Values estimated by a neural network for possibly hypothetical materials (not first-principles results).

Crystal & Method & Unrelaxed work of separation W_sep [J/m^2] \\
\hline
monolayer Bi2Te3 on ZrTe2 & ML-r²SCAN+rVV10 & 0.3 \\
ML HfSe2 contacted by TaC(100) & ML-r²SCAN+rVV10 & 0.9 \\
monolayer Bi2Se3 on 1T-TaSe2 & ML-r²SCAN+rVV10 & 0.3 \\
ML WSSe (S side down) contacted by ZrC(100) & ML-r²SCAN+rVV10 & 0.5 \\